Rough figures, taken from calculations and perturbed at random

[approximate HSE06] zinc-blende InP (#216), Sn–vacancy complex (Sn_{In}–V_{P}): E_bind (Sn_{In}^• + V_{P}^• → (Sn_{In}–V_{P})^••, energy cost of separating the pair) = 0.47 eV
[approximate HSE06] beta-Si3N4, C–O complex (C_{Si}–O_{i}) (remark: C_Si–O_i can rearrange into a lower defect; the host may rearrange around O_i(-2)): E_bind (C_{Si}^× + O_{i}′′ → (C_{Si}–O_{i})′′, energy cost of separating the pair) = 1.03 eV
[approximate HSE06] InGaZnO4 (P2/m), F on O's site next to N on O's site, an ordered alloy: E_bind (neutral defects, energy cost of separating the pair) = 1.49 eV
[approximate HSE06] 3C-SiC (F-43m), Al on Si's site next to B on C's site (remark: Al_Si(0) may not be converged): E_bind (neutral defects, energy cost of separating the pair) = 1.03 eV
[approximate HSE06] baddeleyite (ZrO2), Al–Cl complex (Al_{Zr}–Cl_{O}): E_bind (Al_{Zr}′ + Cl_{O}^× → (Al_{Zr}–Cl_{O})′, energy cost of separating the pair) = 1.64 eV
[approximate HSE06] wurtzite AlN (P63mc), Ge on Al's site next to a vacancy of N (remark: Ge_Al–v_N(-4) may not be converged): E_bind (n-type limit, EF = Ec, energy cost of separating the pair) = 3.33 eV
[approximate HSE06] h-BN, boron–nitrogen divacancy (V_{B}–V_{N}) (remark: the host may rearrange around v_B–v_N(+1); v_B can rearrange into a lower defect): E_bind (V_{B}^× + V_{N}^• → (V_{B}–V_{N})^•, energy cost of separating the pair) = 3.56 eV
[approximate HSE06] CaF2 (Fm-3m), Y on Ca's site next to interstitial H (remark: the host may rearrange around Y_Ca–H_i(-2); the host may rearrange around Y_Ca(-1)): E_bind (n-type limit, EF = Ec, energy cost of separating the pair) = -0.28 eV
[approximate HSE06] sapphire (Al2O3), Ca–Ge complex (Ca_{Al}–Ge_{Al}) (remark: some electrons of Ca_Al–Ge_Al(-3) may be the host's own): E_bind (Ca_{Al}′ + Ge_{Al}′′ → (Ca_{Al}–Ge_{Al})′′′, energy cost of separating the pair) = -0.51 eV
[approximate HSE06] quartz-type GeO2, Si–Si complex (Si_{Ge}–Si_{Ge}): E_bind (n-type limit, EF = Ec, energy cost of separating the pair) = 0.37 eV
[approximate HSE06] zinc-blende GaP (#216), N–O complex (N_{P}–O_{P}): E_bind (neutral defects, energy cost of separating the pair) = -0.1 eV
[approximate HSE06] α-quartz SiO2 (#154), C–S complex (C_{Si}–S_{O}) (remark: C_Si–S_O can rearrange into a lower defect): E_bind (neutral defects, energy cost of separating the pair) = 0.91 eV
[approximate HSE06] monoclinic HfO2 (P21/c), In on Hf's site next to N on O's site: E_bind (In_{Hf}′ + N_{O}^•••• → (In_{Hf}–N_{O})^•••, energy cost of separating the pair) = 1.87 eV
[approximate HSE06] monoclinic ordered Hf0.5Zr0.5O2 (#7), Al–Y complex (Al_{Zr}–Y_{Hf}), ordered alloy phase: E_bind (neutral defects, energy cost of separating the pair) = 1.54 eV
[approximate HSE06] hexagonal GaN, As–Be complex (As_{N}–Be_{Ga}) (remark: As_N–Be_Ga can rearrange into a lower defect): E_bind (EF = Ev + Eg/2, energy cost of separating the pair) = 0.3 eV
[approximate HSE06] rhombohedral LaAlO3, Ca–Si complex (Ca_{La}–Si_{Al}): E_bind (Ca_{La}^× + Si_{Al}^• → (Ca_{La}–Si_{Al})^•, energy cost of separating the pair) = 0.4 eV
[approximate HSE06] tungstenite (WS2) (#194), Re–vacancy complex (Re_{W}–V_{W}) (remark: the donor level of Re_W is probably too deep): E_bind (Re_{W}^• + V_{W}′′ → (Re_{W}–V_{W})′, energy cost of separating the pair) = 1.11 eV
[approximate HSE06] 2H-WSe2, Ta–vacancy complex (Ta_{W}–V_{W}): E_bind (Ta_{W}′ + V_{W}′ → (Ta_{W}–V_{W})′′, energy cost of separating the pair) = -0.47 eV
[approximate HSE06] cubic GaSb, Ga–vacancy complex (Ga_{Sb}–V_{Sb}) (remark: Ga_Sb–v_Sb can rearrange into a lower defect; v_Sb can rearrange into a lower defect): E_bind (EF = Ev + Eg/2, energy cost of separating the pair) = 0.79 eV
[approximate HSE06] sphalerite-type CdTe, I–vacancy complex (I_{Te}–V_{Cd}): E_bind (I_{Te}^• + V_{Cd}^× → (I_{Te}–V_{Cd})^•, energy cost of separating the pair) = 0.38 eV
[approximate HSE06] molybdenite (MoS2) (#194), P–W complex (P_{S}–W_{Mo}): E_bind (EF = Ev + Eg/2, energy cost of separating the pair) = -0.47 eV
[approximate HSE06] β-Ga2O3 (#12), N–vacancy complex (N_{O}–V_{O}): E_bind (N_{O}^• + V_{O}^•• → (N_{O}–V_{O})^•••, energy cost of separating the pair) = -0.73 eV
[approximate HSE06] zinc-blende GaAs, As–B complex (As_{Ga}–B_{Ga}): E_bind (EF = Ev + Eg/2, energy cost of separating the pair) = 0.01 eV
[approximate HSE06] cubic Sc2O3 (#206), F–Si complex (F_{O}–Si_{Sc}): E_bind (neutral defects, energy cost of separating the pair) = 1.1 eV